CdBi4As4S (space group R3m) | ML-G0W0 with spin-orbit coupling | predicted band gap 0.10 eV
a-(Al<sub>2</sub>O<sub>3</sub>)<sub>0.587</sub>(HfO<sub>2</sub>)<sub>0.238</sub>(SrO)<sub>0.175</sub> | ML-r²SCAN with HSE06's shift (remark: a learned potential made the glass; this method failed a lab check) | predicted Tauc gap 5.82 eV
junction between β-Al<sub>0.25</sub>In<sub>0.25</sub>Ga<sub>1.5</sub>O<sub>3</sub> and β-(In<sub>0.125</sub>Ga<sub>0.875</sub>)<sub>2</sub>O<sub>3</sub>, (−201) orientation, at the in-plane lattice constant of β-Al<sub>1.25</sub>In<sub>0.25</sub>Ga<sub>0.5</sub>O<sub>3</sub> | an ML model of a dielectric-dependent hybrid + SOC (remark: this method failed a lab check) | electron barrier from the first layer into the second -0.15 eV
Li5 Na1 S7 Sn2 Zr1 (space group P2<sub>1</sub>2<sub>1</sub>2<sub>1</sub>, no. 19) | ML-r²SCAN+rVV10 | hole mass 1.05 m_e